CrGaAg2O4 (No. 164) by ML-r²SCAN+U -> shear elastic modulus 49 GPa
GaPdNb (No. 216) by ML-r²SCAN (remark: without LO-TO splitting) -> maximum zone-center phonon frequency (no LO-TO splitting) 229 cm-1
Zn3NiS4 (No. 121), Zn–Ni exchange defect, charge: 0 by ML-r²SCAN+rVV10 -> site-exchange energy for two neighboring atoms 0.0 eV
AlAs/Si0.25Ge0.75 on GaAs(110) by ML-HSE06+SOC (remark: this method failed a lab check) -> valence band offset E_v(AlAs) − E_v(Si0.25Ge0.75) -1.1 eV